Crystal, Theory, Remark, Electron barrier from the first layer into the second [eV]
Si₁₋ₓGeₓ (x = 0.3125)/Si₁₋ₓGeₓ (x = 0.40625) heterojunction on a (110) GaAs substrate, ML-HSE06+SOC, this method failed a lab check, 0.06